Estimates, from a fitted model

Columns: ML-estimated band gap E_g [electronvolts]; ML-estimated formation enthalpy [eV/atom]; ML-estimated thermal conductivity [W m⁻¹ K⁻¹]; ML-estimated high-frequency relative permittivity
LaSe₀.₁S₁.₉: 2.36 -2.12 1.34 7.2
TlAl₀.₃₁In₀.₆₉Te₂: 0.96 -0.44 0.391 10.7
In0.25Ga0.75As0.2P0.8: 2.05 -0.46 9.6 9.4
K₂Sr₀.₉₅Ba₀.₀₅Ta₂O₇: 3.79 -3.01 2.01 3.80
K₂Ga₃AgSe₆: 1.94 -0.91 0.71 5.3
K₂GeAs₂S₆: 2.13 -0.68 1.09 5.2
MnRuS₃ (Pnma, no. 62): 0.92 -0.72 3.49 13.3
MgBi2I2O11: 3.04 -0.99 1.43 4.62
Zn2Ga2S5: 3.15 -0.93 3.14 6.0
Rb₂Cu(SeO₃)₂: 2.76 -1.35 1.59 3.05
W₆Cl₂O₁₁: 1.71 -1.85 8.9 5.8
MnI3S4N4: 2.34 0.19 2.34 5.2
Ga₁.₉Mg₀.₁O₃: 5.08 -2.30 8.6 3.50
NaTi1.88Zr0.12BiO6: 3.38 -2.64 1.49 5.4
Cs₂YCuS₄: 1.99 -1.44 0.78 4.41
LiLa3GeS7 (P63): 2.85 -1.90 1.10 5.8
Cu2CoSnTe3Se: 0.71 -0.22 1.97 13.8
CrCuP₂Se₅.₄S₀.₆: 0.99 -0.35 2.00 8.9
KO₂Rh: 1.85 -1.32 7.6 5.6
YbCl₂.₉₅F₀.₀₅ (Pnma, no. 62): 4.14 -2.53 1.19 3.10
Ge₄K₁₀Mg₄S₁₇: 3.33 -1.29 1.23 3.71
MnNb(PO4)2: 2.71 -2.58 2.24 3.41
Hg0.9Ba0.1Br: 2.54 -0.76 0.302 4.78
Cu₁.₉Li₀.₁ZnSnS₄: 1.49 -0.61 3.54 7.3